Surrogate-model predictions

- α-quartz germania (P3₁21, no. 152), Mg_Ge-Ti_Ge associate: ML-estimated HSE association energy (isolated defects minus complex) for neutral defects 0.7 eV
- hexagonal La2O3 (P-3m1), interstitial K next to interstitial N: ML-HSE (remark: shallow levels aren't counted) (0/-2) thermodynamic transition level above the valence band edge 5.19 eV
- monoclinic ZrO2 (P21/c), Ta on Zr's site next to interstitial Co: ML-HSE (remark: shallow levels aren't counted) (-1/-2) thermodynamic transition level above the valence band edge 5.13 eV
- zincblende Si₀.₅Ge₀.₅ (F-43m, no. 216), C_Si-Nᵢ associate, ordered alloy structure: ML-HSE association energy (isolated defects minus complex) for neutral defects 0.83 eV
- 4H-silicon carbide, P_C-Beᵢ associate: ML-HSE (remark: shallow levels aren't counted) (+3/+1) thermodynamic transition level above the valence band edge 1.39 eV
- zincblende cadmium telluride, Cu_Cd-S_Te associate: ML-HSE association energy (isolated defects minus complex) for neutral defects 0.03 eV
- alpha-quartz silica, Va_O-Kᵢ associate: ML-HSE (remark: shallow levels aren't counted) (0/-1) thermodynamic transition level above the valence band edge 6.39 eV
- aluminum oxide (R-3c, no. 167), vacancy-assisted diffusion of substitutional Se on O sites, corundum, charge state 0: ML-predicted r²SCAN migration barrier 4.93 eV
- ferroelectric orthorhombic hafnia, Y_Hf-Fᵢ associate: estimated HSE association energy (isolated defects minus complex) for Y_Hf′ + Fᵢ× -> (Y_Hf–Fᵢ)′ 0.37 eV
- beta-silicon nitride (P6₃/m, no. 176), In_Si-Zr_Si associate: ML-estimated HSE (remark: shallow levels aren't counted) (-2/-3) thermodynamic transition level above the valence band edge 5.43 eV
- silicon-I, Pd_Si-Siᵢ associate: ML-HSE association energy (isolated defects minus complex) for Pd_Si′ + Siᵢ× -> (Pd_Si–Siᵢ)′ 2.36 eV
- rhombohedral LAO (R-3c, no. 167), Beᵢ-Hᵢ associate: ML-HSE association energy (isolated defects minus complex) for neutral defects 2.11 eV
- diamond-cubic germanium, In_Ge-Mnᵢ associate: ML-estimated HSE association energy (isolated defects minus complex) for In_Ge′ + Mnᵢ•• -> (In_Ge–Mnᵢ)• 0.83 eV
- indium phosphide (F-43m, no. 216), diffusion of interstitial Pt, zinc-blende, charge state 0: ML-estimated r²SCAN migration barrier 0.74 eV
- wurtzite GaN (P63mc), F on N's site next to Y on Ga's site: ML-HSE association energy (isolated defects minus complex) for neutral defects 0.8 eV
- wurtzite AlN (P63mc), Lu on Al's site next to Ta on Al's site: ML-HSE (remark: shallow levels aren't counted) (0/-1) thermodynamic transition level above the valence band edge 5.27 eV
- ordered Hf₀.₅Zr₀.₅O₂ (Pc, no. 7), Be_Hf-Va_Hf associate, ordered alloy structure: estimated HSE association energy (isolated defects minus complex) for Be_Hf′′ + Va_Hf′′ -> (Be_Hf–Va_Hf)′′′′ 0.53 eV
- anatase TiO2 (I41/amd), N on O's site next to Zr on Ti's site: ML-predicted HSE association energy (isolated defects minus complex) for N_O′ + Zr_Ti× -> (N_O–Zr_Ti)′ -0.21 eV
- beta-gallium(III) oxide (C2/m, no. 12), As_Ga-F_O associate: ML-estimated HSE association energy (isolated defects minus complex) for As_Ga•• + F_O• -> (As_Ga–F_O)••• -1 eV
- cubic yttria, Na_Y-P_O associate: ML-estimated HSE (remark: shallow levels aren't counted) (+5/+3) thermodynamic transition level above the valence band edge 1.03 eV
- gold (Fm-3m, no. 225), vacancy-assisted diffusion of substitutional Bi on Au sites, fcc: surrogate r²SCAN migration barrier 1.15 eV
- rutile tin dioxide, As_O-Nb_Sn associate: surrogate HSE association energy (isolated defects minus complex) for As_O• + Nb_Sn• -> (As_O–Nb_Sn)•• 0.12 eV
- IGZO (P2/m, no. 10), Va_O-Beᵢ associate, ordered alloy structure: ML-estimated HSE association energy (isolated defects minus complex) for neutral defects 0.64 eV
- zinc-blende ZnS (F-43m), Na on Zn's site next to interstitial K: surrogate HSE association energy (isolated defects minus complex) for neutral defects 4.07 eV
- rocksalt magnesium oxide, S_O-Va_O associate: surrogate HSE association energy (isolated defects minus complex) for S_O× + Va_O• -> (S_O–Va_O)• 0.32 eV
- zinc-blende GaP (F-43m), Ag on Ga's site next to N on P's site: ML-HSE association energy (isolated defects minus complex) for neutral defects 0.49 eV
- zincblende boron nitride, Ga_B-Re_B associate: estimated HSE (remark: shallow levels aren't counted) (+2/+1) thermodynamic transition level below the conduction band edge 3.27 eV
- zincite (zinc oxide), Be_Zn-Li_Zn associate: ML-predicted HSE (remark: shallow levels aren't counted) (0/-1) thermodynamic transition level above the valence band edge 0.62 eV
- carbon (Fd-3m, no. 227), diffusion of interstitial O, diamond-cubic, charge state +2: surrogate HSE migration barrier 3.27 eV
- α-calcium fluoride, C_F-Sc_Ca associate: ML-estimated HSE (remark: shallow levels aren't counted) (+4/+2) thermodynamic transition level above the valence band edge 3.67 eV
- boron arsenide (F-43m, no. 216), diffusion of interstitial Hf, zinc-blende, charge state +4: estimated r²SCAN migration barrier 2.7 eV
- cubic aluminum arsenide, Sc_Al-Hᵢ associate: ML-HSE association energy (isolated defects minus complex) for Fermi energy at the conduction band edge 0.28 eV